{"compound": "amorphous In2O3–HfO2 (72.4 mol% In2O3, 27.6 mol% HfO2)", "method": "ML-r2SCAN+rVV10", "remark": "a learned potential made the glass", "formation energy E_f [eV atom⁻¹]": -2.14}
{"compound": "Sr2SnGeP4", "space_group": "No. 29", "method": "ML-r2SCAN", "static k value": 15.6}
{"compound": "bilayer VSiSe3", "method": "ML-r2SCAN+rVV10", "remark": "this method failed a lab check", "ideal work of separation [J/m2]": 0.281}
{"compound": "Fm-3m RbF(100) on P-4m2 InGaSb2(001) [zincblende (100)]", "method": "ML-r2SCAN+rVV10 with HSE06 band edges", "VBM of RbF relative to InGaSb2 [eV]": -5.43}
{"compound": "CdS/In0.6875Al0.125Ga0.1875As0.3125P0.6875 interface, strained to GaAs0.5625P0.4375 (001)", "method": "ML-HSE06 with spin–orbit coupling", "remark": "this method failed a lab check", "CBM of In0.6875Al0.125Ga0.1875As0.3125P0.6875 relative to CdS [eV]": 0.57}
{"compound": "hafnium oxide", "space_group": "No. 14", "system": "Nb replacing Hf", "method": "ML-r2SCAN", "remark": "further charges may be stable", "E(0/−) - E_VBM [eV]": 4.29}
{"compound": "ScTi2AlNi5", "space_group": "Cmmm", "method": "ML-r2SCAN", "modulus of rigidity [GPa]": 55}
{"compound": "ScTaB3", "space_group": "Cmcm", "system": "(131) surface", "method": "ML-r2SCAN", "E_surf [J/m2]": 2.92}
{"compound": "ScB2(11-20) deposited on Bi2O2Se(103)", "method": "ML-r2SCAN+rVV10", "remark": "this method failed a lab check", "work of separation W_sep [J/m2]": 2.39}
{"compound": "CaPdS3", "space_group": "C2/m", "system": "(010) surface, from the bulk band edges", "method": "ML-HSE06", "valence band maximum below the vacuum level [eV]": 5.77}
{"compound": "P63/mmc Ti2AlN(10-10) on Fm-3m MgO(100)", "method": "ML-r2SCAN+rVV10 with HSE06 band edges", "remark": "this method failed a lab check", "Ec − EF at the interface [eV]": 2.64}
{"compound": "BaRhSi2(112) slab", "space_group": "No. 62", "method": "ML-r2SCAN", "work function Φ [eV]": 3.21}